Estimates for ideal, clean interfaces

surrogate r2SCAN+rVV10 predicts that ZrN(100) [Fm3̄m]/MgSe(100) [Fm3̄m] (remark: this method failed a lab check: work of separation) has a work of separation of 0.82 J/m².

surrogate r2SCAN+rVV10 gives CaUO₄(011̄2) [R3̄m]/ZnSe(100) [F4̄3m] a work of separation of 0.63 J/m².

surrogate r2SCAN+rVV10 predicts that CuSe₂(001) [Pnnm]/TaAs(001) [I4₁md] has a work of separation of 3.01 J/m².

surrogate r2SCAN+rVV10 gives Mo(100) [Im3̄m]/GeTe(112̄0) [R3m] (remark: this method failed a lab check: work of separation) a work of separation of 3.24 J/m².

surrogate r2SCAN+rVV10 predicts that SrTiO₃(110) [Pm3̄m]/SrSnO₃(010) [Pnma] has a work of separation of 1.34 J/m².

surrogate r2SCAN+rVV10 predicts that Sb₂S₃(100) [Pnma]/SiS₂(010) [Ibam] has a work of separation of 0.16 J/m².

surrogate r2SCAN+rVV10 predicts that VN(100) [Fm3̄m]/Mo₂C(101) [Pbcn] has a work of separation of 3.27 J/m².

surrogate r2SCAN+rVV10 predicts that P6/mmm SrAg5(0001) on Fm-3m Al(100) has a work of separation of 2.09 J/m².

surrogate r2SCAN+rVV10 predicts that the Re(0001)–anti-CdI2-type Nb₂C(011̄1) interface (remark: this method has passed no lab check, and failed one on pairs that react) has a work of separation of 4.49 J/m².

surrogate r2SCAN+rVV10 predicts that Ti₃O(101̄1) [P3̄1c]/MgBe₂N₂(0001) [P3̄m1] (remark: this method failed a lab check: work of separation) has a work of separation of 1.91 J/m².

surrogate r2SCAN+rVV10 gives Im-3m Na(110) on Fm-3m ZrO2(110) (remark: this method failed a lab check: work of separation) a work of separation of 0.72 J/m².

surrogate r2SCAN+rVV10 gives P-62m TaN(10-11) on Cmcm TaB(010) a work of separation of 4.36 J/m².

surrogate r2SCAN+rVV10 gives Al(100) [Fm3̄m]/RbNdSe₂(101̄1) [R3̄m] (remark: this method failed a lab check: work of separation) a work of separation of 0.48 J/m².

surrogate r2SCAN+rVV10 gives the Pt(001)–CrB-type VB(111) interface (remark: this method has passed no lab check, and failed one on pairs that react) a work of separation of 4.92 J/m².

surrogate r2SCAN+rVV10 predicts that ZrW₂(110) [Fd3̄m]/Po(100) [Pm3̄m] has a work of separation of 2.85 J/m².

surrogate r2SCAN+rVV10 gives Co(110) [Fm3̄m]/Nb₃Sn(110) [Pm3̄n] a work of separation of 4.68 J/m².

surrogate r2SCAN+rVV10 gives ZrSi₂(021) [Cmcm]/Hf(101̄1) [P6₃/mmc] a work of separation of 3.65 J/m².

surrogate r2SCAN+rVV10 gives HoMg(100) [Pm3̄m]/Au(100) [Fm3̄m] a work of separation of 3.44 J/m².

surrogate r2SCAN+rVV10 gives Ta₂Se₃(101̄) [P2₁/m]/TiIr₃(100) [Pm3̄m] a work of separation of 2.08 J/m².

surrogate r2SCAN+rVV10 predicts that R-3c InBO3(10-11) on R-3c Ga2O3(01-12) has a work of separation of 1.33 J/m².

surrogate r2SCAN+rVV10 predicts that HfSe₃(001) [P2₁/m]/B₆O(0001) [R3̄m] has a work of separation of 1.16 J/m².

surrogate r2SCAN+rVV10 gives Ga₄GeO₈(201̄) [C2/m]/MoSe₂(0001) [P6₃/mmc] a work of separation of 0.32 J/m².

surrogate r2SCAN+rVV10 predicts that the Co(0001)–TiO2-terminated cubic perovskite-type BaTiO₃(001) interface (remark: this method failed a lab check: a work of adhesion's change between two substrates) has a work of separation of 1.76 J/m².

surrogate r2SCAN+rVV10 predicts that NiGe(001) [Pnma]/FePt(001) [P4/mmm] has a work of separation of 3.27 J/m².